Output of a DFT surrogate

[ML-r²SCAN] ScZrAsP (space group P4/mmm, no. 123): shear modulus = 76 GPa